Estimated by a model fitted to DFT

With estimated DFT-HSE06, we obtain for Ta on Hf's site next to Ti on Zr's site in HfZrO4 (space group Pc) (an ordered alloy) a binding energy (positive if they attract) (Ta_Hf(+1) + Ti_Zr(+1) → Ta_Hf–Ti_Zr(+2)) of 0.03 eV. Calculations on Cr diffusing interstitially in hexagonal BN (2+ charge state) with ML-predicted DFT-r2SCAN yield a migration barrier of 0.54 eV. With ML-DFT-HSE06, we obtain for the (Nᵢ + Kᵢ) complex in monoclinic HfO₂ (space group P2₁/c) a binding energy (positive if they attract) (K_i(+1) + N_i(-1) → K_i–N_i(0)) of 0.61 eV. With ML-DFT-r2SCAN, we obtain for Mo migration by the interstitial mechanism in SnO2 (space group P42/mnm) (rutile, charge +1) a migration barrier of 1.13 eV.